Neural-network predictions for possibly hypothetical materials (not first-principles results).

YKCr2O8 (Cmm2) by ML-r2SCAN → highest thickness coupling coefficient k_t² 0.3 %
ZnMnIn4Se8 (Cm) by ML-r2SCAN+rVV10 and PBEsol+U → highest thickness coupling coefficient k_t² 1.3 %
MnC6N2H4I2 (P2_1) by ML-r2SCAN+rVV10 and HSE06 → highest thickness coupling coefficient k_t² 1.2 %
Ag2HgGeTe3Se (Cm) by ML-r2SCAN+rVV10 and r2SCAN → highest thickness coupling coefficient k_t² 3.5 %